# Values estimated by a neural network for possibly hypothetical materials (not simulated directly)

CsRe2O6 (Cmmm) by ML-r2SCAN -> magnitude of the spin polarisation of the Fermi-level density of states 0.5 %
Pa5Ti5Ga5B3P2 (P-6m2) by ML-r2SCAN -> cohesive energy (E_coh) 5.49 eV/atom
Ba3CaRu2O9 (P63/mmc) by ML-r2SCAN -> Poisson's ratio ν 0.297
AgPaCl6 (C2/m) by ML-r²SCAN+rVV10 -> energy separation between the two lowest conduction bands 0.10 eV
HfTc2O6 (C2/m) by ML-r2SCAN -> mass per unit volume 7.70 g/cm³
Ru3Pt (P63/mmc) by ML-r2SCAN -> spectral reflectance R(λ) at 650 nm 71.8 %
BaMgFe4O8 (P63/mcm) by ML-HSE06 -> E(lowest non-FM order) − E(FM) -307 meV per magnetic atom
Ba2GaFe3O8 (P4/mmm) by ML-r²SCAN+U and HSE06 -> clamped-ion polarisability 23.9 Å³ per formula unit